Calculated results with some random noise added

hafnium orthosilicate [I41/amd], nitrogen–hydrogen defect pair (N_O–H_i); approximate HSE06 (remark: N_O–H_i(+6) may not be converged; the host may rearrange around N_O–H_i(+6)); trap level Et − Ev (+6/+2): 1.07 eV
m-hafnium dioxide, sulfur–vacancy defect pair (SO–VO); approximate HSE06 (remark: S_O–v_O(+8) is lower with its parts further apart; S_O–v_O(+8) has rearranged away from the named sites; S_O–v_O(+8) may not be converged; S_O–v_O(+6) is lower with its parts further apart; S_O–v_O(+6) has rearranged away from the named sites; S_O–v_O(+6) may not be converged; the host may rearrange around S_O–v_O(+6); the host may rearrange around S_O–v_O(+8); a level of S_O–v_O may be missing); trap level Et − Ev (+8/+6): 0.79 eV
zinc-blende InP [F-43m], O on P's site next to O on P's site; approximate HSE06; trap level Et − Ev (+2/0): 0.38 eV
α-Al2O3 [R-3c], Cl on O's site next to interstitial O; approximate HSE06; trap level Et − Ev (+1/-1): 3.61 eV
h-boron nitride [P63/mmc], silicon–vacancy defect pair (SiB–VB); approximate HSE06 (remark: Si_B–v_B(-3) may not be converged; Si_B–v_B(-4) may not be converged; at or just beyond a band edge in HSE06); trap level Et − Ev (-3/-4): 5.56 eV
indium gallium zinc oxide [P2/m], lithium–tin defect pair (LiZn–SnGa), compositionally ordered alloy; approximate HSE06; trap level Et − Ev (+1/0): 0.49 eV
beta-trisilicon tetranitride [P63/m], magnesium–hydrogen defect pair (Mg_Si–H_i); approximate HSE06; trap level Et − Ev (0/-1): 1.1 eV
wurtzite GaN [P63mc], B on Ga's site next to a vacancy of Ga; approximate HSE06 (remark: B_Ga–v_Ga can rearrange into a lower defect); trap level Et − Ev (-2/-3): 2.16 eV
alpha-quartz SiO2 [P3221], C on O's site next to C on O's site; approximate HSE06 (remark: C_O–C_O(-2) has rearranged away from the named sites); trap level Et − Ev (-1/-2): 7.21 eV
4H-SiC [P63mc], B on Si's site; approximate HSE06; trap level Et − Ev (0/-1): 0.35 eV
bixbyite yttrium(III) oxide, germanium–hafnium defect pair (GeY–HfY); approximate HSE06; trap level Et − Ev (+2/0): 3.49 eV
aluminium nitride, zinc–hydrogen defect pair (Zn_Al–H_i); approximate HSE06; trap level Et − Ev (+1/0): -0.26 eV